Estimated by a model fitted to DFT

With surrogate HSE06, we obtain for the Cl_i defect immediately neighbouring the Cl-on-O substitution in bixbyite Sc2O3 a stabilization energy of the pair in Cl_O(-1) + Cl_i(-1) → Cl_O–Cl_i(-2) of 0.51 eV. With ML-predicted HSE06, we obtain for the 1NN complex of one Cu atom in place of a host Ga atom with S substituting for N in wurtzite GaN an equilibrium binding energy at the valence band's top of 0.54 eV. Calculations on Al migration by the interstitial mechanism in InP [F-43m] (zinc-blende, charge +1) with estimated r2SCAN yield an activation energy for migration of 1.27 eV. With ML-predicted HSE06, we obtain for B on Al's site next to a vacancy of Al in theta-Al2O3 (remark: shallow levels aren't counted) an energy of the +1/0 transition above the valence band top of 0.7 eV. With estimated HSE06, we obtain for Na at a site normally held by Ga paired with the H interstitial at nearest-neighbour distance in zinc-blende GaAs a defect-pair binding energy for Na_Ga(-1) + H_i(+1) → Na_Ga–H_i(0) of 1.09 eV. Calculations on interstitial Co atoms with charge +2 in Y2O3 (bixbyite) with estimated HSE06 yield a migration barrier of 1.1 eV. Calculations on In on the Hf sublattice directly beside C on the Zr sublattice in Hf0.5Zr0.5O2 in hafnia's polar orthorhombic form, with Hf and Zr in alternate (001) planes with surrogate HSE06 yield a defect-pair binding energy for C_Zr(-4) + In_Hf(-1) → C_Zr–In_Hf(-5) of -0.12 eV. Calculations on interstitial ruthenium diffusion in ZnO [P63mc] (wurtzite, charge +2) with ML-estimated r2SCAN yield a migration barrier of 1.33 eV.